Predictions of a model fitted to DFT (not simulated directly)

ML-r2SCAN predicts that SrV2ZnTe2W (space group P1) has an elastic shear modulus of 27.0 GPa. ML-r2SCAN+rVV10 predicts that monolayer SnS2 on AuAl2(111) has an unrelaxed separation energy per unit area of 3.06 J m⁻². ML-r2SCAN predicts that the rubidium dysprosium oxide Rb5DyO4 (space group Pbca) has an elastic shear modulus of 10.7 GPa. ML-HSE06 + spin-orbit coupling gives In0.1875Ga0.8125As/In0.4375Ga0.5625P grown on In0.75Al0.25As(001) (remark: this method failed a lab check) a conduction band discontinuity ΔEc (positive if higher in In0.4375Ga0.5625P) of 0.43 eV. ML-r2SCAN+rVV10 predicts that intermetallic CsRb2Bi (space group Fm-3m) has a CBM effective mass of 0.130 m_e. ML-r2SCAN predicts that Ba on AlGaN2(10-10) has an interfacial energy of 0.59 J m⁻². ML-r2SCAN predicts that intermetallic TiTaNi (space group Fmmm) has an ωp of 3.13 eV. ML-r2SCAN+rVV10 gives amorphous SiO2-P2O5-Al2O3 (molar ratio 93:3.7:3.2) (remark: a learned potential made the glass) an energy of formation from the elements of -2.93 eV per atom. ML-r2SCAN+rVV10 predicts that the (0001) surface plane of cesium hafnium technetium nitride CsHfTcN4 (space group R-3m) has an E_vac − E_VBM of 3.50 eV. ML-r2SCAN+rVV10 with HSE06 band edges gives ML WSSe (S side down)/Sb (01-12) (remark: this method failed a lab check) a Schottky barrier Φn of 0.38 eV. ML-r2SCAN+rVV10 gives monolayer InSe on Ti(10-11) an unrelaxed separation energy per unit area of 5.21 J m⁻². ML-r2SCAN predicts that Zr2Ga in contact with CdS (10-10) has an interfacial energy of -0.83 J m⁻².